Machine-learning estimates, not calculations

* orthorhombic NbB(001)/hexagonal WC(10-10) stack: estimated r2SCAN+rVV10 work of separation 4.21 J/m²
* trigonal Ni2In3(10-10)/cubic FeNi3(100) stack: estimated r2SCAN+rVV10 work of separation 3.5 J/m²
* tetragonal MnIr(110)/L21 Co2MnAl(111) stack: estimated r2SCAN+rVV10 work of separation 4.61 J/m²
* Fm-3m Co2FeGa(100) on Fm-3m Li2O(111): estimated r2SCAN+rVV10 (remark: this method failed a lab check: work of separation) work of separation 1.03 J/m²
* hexagonal MoN(11-20)/tetragonal AlGaAs2(100) [zincblende (110)] stack: estimated r2SCAN+rVV10 (remark: this method failed a lab check: work of separation) work of separation 1.82 J/m²
* C15 LuIr2(110)/cubic Rb2Te(110) stack: estimated r2SCAN+rVV10 (remark: this method failed a lab check: work of separation) work of separation 1.1 J/m²
* tetragonal TaMoN(001)/B2 TiTc(111) stack: estimated r2SCAN+rVV10 work of separation 3.09 J/m²
* hexagonal TaB2(0001)/cubic Ar(111) stack: estimated r2SCAN+rVV10 (remark: this method failed a lab check: work of separation) work of separation 0.3 J/m²
* rhombohedral Ni3Se2(10-11)/cubic InSb(100) stack: estimated r2SCAN+rVV10 (remark: this method failed a lab check: work of separation) work of separation 0.66 J/m²
* tetragonal BaWO4(101)/orthorhombic K2PtS2(001) stack: estimated r2SCAN+rVV10 work of separation 0.71 J/m²
* tetragonal Ti4O5(001)/cubic K2PtCl6(100) stack: estimated r2SCAN+rVV10 (remark: this method failed a lab check: work of separation) work of separation 1.52 J/m²
* cubic Co2MnGa(100)/tetragonal AlInP2(001) [zincblende (100)] stack: estimated r2SCAN+rVV10 (remark: this method failed a lab check: work of separation) work of separation 2.31 J/m²